Predictions of a model fitted to DFT for real and hypothetical materials

[ML-r²SCAN+rVV10] amorphous Al0.43Si0.4Zr0.17O1.78 (remark: a learned potential made the glass): tensile modulus = 100 GPa
[ML-r²SCAN+rVV10] amorphous Zr0.56Te0.28Nb0.16O2.08 (remark: a learned potential made the glass): tensile modulus = 88 GPa
[ML-r²SCAN+rVV10] amorphous Zr62Al30Hf8 oxide (remark: a learned potential made the glass): tensile modulus = 145 GPa
[ML-r²SCAN+rVV10] amorphous Ti12Se88 (remark: a learned potential made the glass): tensile modulus = 15.3 GPa
[ML-r²SCAN+rVV10] amorphous Ti0.57Zr0.43O2 (remark: a learned potential made the glass): tensile modulus = 131 GPa
[ML-r²SCAN+rVV10] amorphous Si0.82Ca0.18O1.82 (remark: a learned potential made the glass): tensile modulus = 65 GPa
[ML-r²SCAN+rVV10] amorphous Zr0.54S0.46 (remark: a learned potential made the glass): tensile modulus = 114 GPa
[ML-r²SCAN+rVV10] amorphous Ge35Al32Zr21Nb12 oxide (remark: a learned potential made the glass): tensile modulus = 100 GPa